These calculated values have been blurred a little, so none is exact.

Q: What is the approximate r2SCAN minimum computed energy of the pair at 4.27 Å relative to the pair at its shortest separation (total charge -3) for C on O's site next to Y on Zr's site in monoclinic ZrO2 (P21/c)? A: -0.38 eV.
For Pb$_2$OClF (001) (Cmme) covered by VH$_2$ (110) (Fm$\bar{3}$m) (remark: this method failed a lab check: a barrier's change between two metals on one substrate), the approximate r2SCAN+rVV10 with HSE06 band edges φ$_{Bn}$ is 0.27 eV.
The predicted binding energy of the complex (neutral pair from neutral constituents, energy cost of separating the pair) for Y on La's site next to interstitial O in hexagonal La2O3 (P-3m1), using approximate HSE06, is 0.02 eV.
Next is N$_\text{O}$-Zr$_\text{La}$ in A-La$_2$O$_3$, where approximate HSE06 puts the metastable (+1/0) donor level above the valence band at 2.12 eV.
If approximate HSE06 is used for Hf on Al's site next to Zr on Al's site in wurtzite AlN (P63mc), the resulting (+1/0) donor level below the conduction band is 1.7 eV.
Density functional theory with approximate r2SCAN puts the vacancy formation energy for vacancy-mediated Zn diffusion on the Ag sublattice in fcc Ag at about 0.81 eV.
Density functional theory with approximate HSE06 + spin-orbit coupling puts the shift in the Schottky barrier for electrons for Se_Si at the a-Ti$_{0.33}$(Si,Ge)0.67/Si$_{0.5}$Ge$_{0.5}$ contact (sample 4, plane 3, site 1, neighbours: 3 Ge, 1 Si) at -0.50 eV.
The value we adopt for the approximate r2SCAN+rVV10 interfacial work of separation of Ag (001) on MoSi-terminated Mo$_5$Si$_3$ (110) (W5Si3 structure) is 2.11 J m⁻².
According to approximate HSE06, the barrier to migration in the [1 0 0] direction for vacancy-mediated La diffusion on the Ti sublattice in anatase TiO$_2$ (q = -5) equals about 2.41 eV.
The ΔG$_{seg}$ (bulk → GB) obtained with approximate r2SCAN for Al-doped Rh at 500 K is about -0.44 eV.
This section concerns 1L-W$_{0.5}$Mo$_{0.5}$S$_2$/1L-MoTeSe (remark: this method failed a lab check: barrier for holes), whose valence-band offset (MoTeSe minus Mo$_{0.5}$W$_{0.5}$S$_2$) in approximate r2SCAN+rVV10 with HSE06 band edges is 0.3 eV.
The ΔE$_m$ for 3D migration for He migration by the interstitial mechanism in W (Im-3m, bcc), according to approximate r2SCAN, is 0.22 eV.
For Cl on S's site next to a vacancy of S in 2H-MoS2 (P63/mmc), we find the approximate HSE06 binding energy of the complex (neutral pair from neutral constituents, energy cost of separating the pair) to be 0.5 eV.
